Within ML-r2SCAN+U and HSE06, LiCoGaO3 in P-6 is found to have a k²_max (thickness-shear mode) of 2.7 %.

Within ML-r²SCAN, Al3Li4Si3O12F in P-43n is found to have a k²_max (thickness-shear mode) of 1.4 %.

Within ML-r²SCAN, Cs2CdV2O6F2 in Cm is found to have a k²_max (thickness-shear mode) of 12.2 %.

Zn2Ca2TeSO2 in P63mc was studied in ML-PBEsol+U, where its k²_max (thickness-shear mode) equals 5.5 %.

the gadolinium bismuth oxide Gd7BiO12 in P42mc was studied in ML-r2SCAN and HSE06, where its k²_max (thickness-shear mode) equals 2.8 %.

MnGaO3 in P63cm was studied in ML-r2SCAN+U and HSE06, where its k²_max (thickness-shear mode) equals 0.8 %.

Within ML-r2SCAN+rVV10 and r2SCAN, AsOF in Cc is found to have a k²_max (thickness-shear mode) of 16.9 %.

Within ML-r²SCAN, Ag2Ba2SeSF2 in P4mm is found to have a k²_max (thickness-shear mode) of 0.1 %.

Within ML-r²SCAN, CdZnS2 in Cm is found to have a k²_max (thickness-shear mode) of 2.4 %.

the gold copper tantalum selenide AuCu2TaSe4 in Ama2 was studied in ML-r2SCAN+rVV10 and r2SCAN, where its k²_max (thickness-shear mode) equals 1.2 %.

the manganese zinc cobalt oxide Mn4ZnCo3O12 in P-421m was studied in ML-r2SCAN+U and HSE06, where its k²_max (thickness-shear mode) equals 0.2 %.

C4H5AgO6 in P21 was studied in ML-r2SCAN+rVV10 and r2SCAN, where its k²_max (thickness-shear mode) equals 3.3 %.

Within ML-r2SCAN+rVV10 and r2SCAN, the magnesium indium telluride Mg3In2Te6 in R3 is found to have a k²_max (thickness-shear mode) of 1.4 %.

Hg3AsSe4Cl in P63mc was studied in ML-r2SCAN+rVV10 and r2SCAN, where its k²_max (thickness-shear mode) equals 0.4 %.

Ni2ZnPO6 in P1 was studied in ML-r2SCAN+U and HSE06, where its k²_max (thickness-shear mode) equals 23.7 %.

Within ML-r2SCAN+rVV10 and r2SCAN, TeS2 in P1 is found to have a k²_max (thickness-shear mode) of 31.4 %.